Estimates, from a fitted model

# ML-estimated enthalpy of formation from the elements [eV/atom]; ML-estimated atomic volume [Å³]
KGa(UO4)2, -2.93 15.04
CaUO4, -3.44 13.30
Am2S3, -2.18 22.3
Nb0.25U0.75O2, -3.53 13.28
Np3O8, -3.19 14.69
ThZr2Cl12, -2.15 27.8
PaCoO4, -2.78 12.06
PaI5, -1.01 43.4
PuS2, -1.86 20.7
CaPuO3, -3.47 14.34
Th2Os3WO13, -2.26 12.64
Th3Ge2Te3O7, -2.58 19.19
Y2.93Th0.07Fe5O12, -2.60 11.89
AmBr3 (P6_3/m, no. 176), -2.01 29.5
UAs5, -0.43 21.1